Neural-network predictions (not first-principles results):

At the ML-HSE level, N on Te's site in Te (space group P3121) (remark: further charges may be stable) shows a charge-state transition level (0/−1) referenced to the VBM of 0.0 eV. At the ML-HSE level, Pt substituting for Mo in Ga2MoO5 (space group No. 58) (remark: further charges may be stable) shows a charge-state transition level (0/−1) referenced to the VBM of 1.1 eV.